Estimated by a model fitted to DFT

* ZrSiO4 (I41/amd), vacancy-mediated Cl diffusion, zircon-type, on O's site, paired with a vacancy of O, charge +3: ML-predicted r2SCAN hopping barrier for long-range diffusion 2.7 eV
* AlAs (F-43m), interstitial Be diffusion, zinc-blende, charge +2: estimated r2SCAN migration barrier 0.44 eV
* bixbyite Y2O3, +4 state of Hf_int: estimated r2SCAN migration barrier 2.06 eV
* GaP (F-43m), Cd migration by the vacancy mechanism, zinc-blende, on Ga's site, paired with a vacancy of Ga, charge -4: surrogate r2SCAN rate-limiting migration barrier 2.11 eV
* wurtzite GaN, P on N moving with a neighbouring V_N in the -1 charge state: ML-predicted r2SCAN long-range migration barrier 4.24 eV
* wurtzite BeO, Zr interstitial in the +2 charge state: ML-predicted r2SCAN migration barrier 1.73 eV
* C, interstitial Pt atom in charge state +2, diamond-cubic: estimated r2SCAN migration enthalpy 4.47 eV
* BAs (F-43m), migration of interstitial palladium, zinc-blende, charge 0: estimated HSE06 migration energy 1.04 eV